# ML estimates for real and hypothetical materials

Li₂TiS₃ (space group C2/c), (100) surface, from the bulk band edges by ML-HSE06 -> ionization potential 5.47 eV
vanadium trioxide (V₂O₃) (space group Iba2), (101) surface, from the bulk band edges by ML-r2SCAN+U -> ionization potential 4.33 eV
CaVAsO₆ (space group P3̄1c), (101̄2) surface, from the bulk band edges by ML-r2SCAN -> ionization potential 7.72 eV
Bi₂GeTe₄ (space group R3̄m), (101̄7) surface, from the bulk band edges by ML-HSE06 -> ionization potential 4.91 eV
Al₂GeSe (space group I4̄2d), (110) surface, from the bulk band edges by ML-HSE06 -> ionization potential 5.44 eV
GdMnAsO (space group P4/nmm), (112) surface, from the bulk band edges by ML-HSE06 -> ionization potential 4.33 eV
LaY₄GaSO₈ (space group C2/c), (010) surface, from the bulk band edges by ML-HSE06 -> ionization potential 5.56 eV
dirubidium chromate (Rb₂CrO₄) (space group P3̄), (0001) surface, from the bulk band edges by ML-r2SCAN -> ionization potential 5.64 eV